However they are worded, all statements below give machine-learned estimates of the named method's results, not calculations or measurements. Some random noise has been added.

System: Cl on C's site next to interstitial Zr in 3C-SiC (F-43m); functional: surrogate DFT-HSE06; pairing energy for neutral pair from neutral constituents (isolated defects minus complex): 1.7 eV.
The surrogate DFT-r2SCAN segregation energy (energy change on moving the dopant from inside the semiconductor to its most stable interface site) for the O interstitial at an interface site in the RhTe2/Ge(110) stack (remark: an idealized interface) is -0.1 eV.
We report the surrogate DFT-r2SCAN interfacial segregation energy for interstitial Na at the boundary between Si(111) and a film of TiAl3 (remark: an idealized interface) as -2.23 eV.
Note on substitutional S at the buried interface of BaGe-covered Si(100) (remark: an idealized interface): segregation energy (minimum dopant energy over interface sites minus its energy within the semiconductor) with surrogate DFT-r2SCAN is about -2.6 eV.
The entry for the Ru_i defect where Sr (fcc) meets Si(110) (remark: an idealized interface) records the surrogate DFT-r2SCAN bulk-to-interface segregation energy as -1.92 eV.
[surrogate DFT-r2SCAN] The energy of segregation (dopant at the optimal interface site minus dopant in the semiconductor) for amorphous Sc0.9Al0.1O1.5 on Si(100) with a single Ge atom replacing Si at the interface (remark: an idealized interface; a learned potential made the glass) is 0.5 eV.
The surrogate DFT-r2SCAN number for the relaxed separation work of the interface between Ir(111) and V-terminated VB2(0001) (aluminium diboride type) containing Cl at an areal density of 5.6 nm^-2 (remark: not checked against measurements) is 0.0 J/m².
Here the binding energy (positive if they attract) (between neutral defects) for a nearest-neighbor Be_Zn–Se_O pair in wurtzite zinc oxide (P6₃mc) is given by surrogate DFT-HSE06 as 0.45 eV.
Surrogate DFT-HSE06 | the Ru_La–Cu_i pair in A-lanthanum oxide | binding energy (positive if they attract) (between neutral defects) | about 2.3 eV
Note that the surrogate DFT-HSE06 binding energy E_b for neutral defects (positive if bound) for Cl_{O}-Te_{O} in rutile germanium dioxide is -0.58 eV.
For the interfacial segregation energy (energy at the preferred interface site, taking the semiconductor interior as zero) for an interstitial Mn atom at an interface site in the Ru/SiGe(100) stack (remark: an idealized interface), the surrogate DFT-r2SCAN value is about -2.6 eV.
As for interstitial N at the buried interface of amorphous Ga0.9Al0.1O1.5-covered Si(100) (remark: an idealized interface; a learned potential made the glass), the best-site segregation energy with surrogate DFT-r2SCAN comes out at about -1.6 eV.
With the surrogate DFT-r2SCAN functional, the relaxed interfacial work of separation for Ba(110) bonded to MoC(10-10) (tungsten carbide type) with O at 11.3 atoms per nm² in between (remark: not checked against measurements) works out to 0.6 J/m².
The surrogate DFT-HSE06 complex binding energy for neutral defects (isolated defects minus complex) for a vacancy of Si next to Br on Si's site in diamond cubic Si (Fd-3m) is 3.4 eV.
Going by surrogate DFT-r2SCAN, the solute segregation energy (energy with the dopant at its preferred interface site less that with it in the semiconductor) for a single Co interstitial at the Pt2Ge (Fe2P type)/Ge(100) interface (remark: an idealized interface) should be -1.77 eV.
In this work, the relaxed work of adhesion for a layer of Pd(001) on a substrate of TaN-terminated TaN(10-11) (tungsten carbide structure) with an amount of Al equivalent to 0.42 ML sandwiched between them (remark: this method has passed no lab check, and failed one on pairs that react) at the surrogate r²SCAN+rVV10 level is 3.5 J/m².
